Sc₅TlSbPbO₁₃ (P-42m, #111) was studied in ML-r²SCAN, where its bulk modulus equals 161 GPa.
Pd3HgPbSe2 (P1) was studied in ML-r²SCAN, where its bulk modulus equals 60 GPa.
Within ML-r²SCAN, AcAuP (P-4n2, #118) is found to have a bulk modulus of 82 GPa.
TaOBr₃ (P2₁/c, #14) was studied in ML-r²SCAN+U+rVV10, where its bulk modulus equals 20.8 GPa.